Properties predicted by machine learning for materials that may not exist (not simulated directly):

Within ML-r²SCAN+rVV10 with HSE06 band edges, P4/nbm BaAl2Te4(100) contacted by Pm-3m AuZn(110) (remark: this method failed a lab check) is found to have an n-type Schottky barrier of 0.5 eV.
Within ML-r²SCAN, TlAg4I5 in C2/m is found to have a r2SCAN electronic dielectric constant of 5.4.
Within ML-r²SCAN, HfSrGeO5 in C2/c is found to have a me* of 0.5 m_e.
Within ML-r²SCAN+rVV10, SnPbO2 in Pccm is found to have an elastic shear modulus of 17 GPa.
Within ML-HSE06 on a learned potential's paths, Te diffusing interstitially in Rb3AsTeS3 in Pnma (ion charge: 1, path: the easiest) is found to have an E_mig of 0.4 eV.
AlScY2S6 (10-17) in R3 was studied in ML-r²SCAN, where its surface energy per unit area equals 0.6 J m⁻².
amorphous Si63La25Sc12 oxide was studied in ML-r²SCAN (remark: a learned potential made the glass), where its form. energy equals -3.2 eV/atom.
Within ML-r²SCAN+rVV10, a film of Pm-3m RuAl(100) on Pm-3m ScAl3(111) (remark: this method failed a lab check) is found to have a work per unit area to separate the interface into two free surfaces of 5.6 J m⁻².